These calculated values have been blurred a little, so none is exact.

Approximate hybrid DFT (HSE06) puts the energy of segregation to the interface from within GaAs for the In0.25Ga0.75As/GaAs(001) heterojunction with an interfacial Se_As defect (at a coverage of 1.56 × 10¹⁴ atoms cm⁻²) at about -0.1 eV.
The approximate hybrid DFT (HSE06) value of the energy of segregation to the interface from within In0.5Ga0.5P for Si in place of Ga or In at the interface of In0.5Ga0.5P on GaAs(001) (1.56×10¹⁴ per cm²) is 0.20 eV.
Question: For Sc in place of Ga or In at the interface of In0.5Ga0.5P on GaAs(001) (1.56×10¹⁴ per cm²), what is the energy of segregation to the interface from within GaAs in approximate DFT (r2SCAN)? Answer: -0.40 eV.
At the approximate hybrid DFT (HSE06) level, the energy of segregation to the interface from within GaAs for the Al0.25Ga0.75As/GaAs(001) heterojunction with an interfacial Te_As defect (at a coverage of 1.56 × 10¹⁴ atoms cm⁻²) is about 0.06 eV.
If approximate hybrid DFT (HSE06) is used for Mg in place of Al or Ga at the interface of Al0.25Ga0.75As on GaAs(001) (1.56×10¹⁴ per cm²), the resulting energy of segregation to the interface from within Al0.25Ga0.75As is -0.02 eV.
Entry for O_i at the Si0.75Ge0.25/Si(110) heterointerface (at a coverage of 0.6 × 10¹⁴ atoms cm⁻²) (remark: the alloy is an ordered stand-in): approximate DFT (r2SCAN) energy of segregation to the interface from within Si0.75Ge0.25 = 0.03 eV.
